Machine-learning estimates for possibly hypothetical materials (not simulated directly):

When rhombohedral YOF (0001) on top of monoclinic Bi2Se3O10 (100) is calculated with ML-r²SCAN+rVV10 (remark: this method failed a lab check), the work of separation is 0.4 J/m².

When tetragonal LaOBr (001) on top of 1T'-MoTe2 (001) is calculated with ML-r²SCAN+rVV10 (remark: this method failed a lab check), the work of separation is 0.2 J/m².